Crystal  Symmetry  Case  Theory  Remark  Formation energy (EF = Eg/2) [eV]
orthorhombic BaCN2  #62  C(Ba), at the allowed chemical potentials that minimize its formation energy  ML-r2SCAN with HSE06 band edges  further charges may be stable  3.83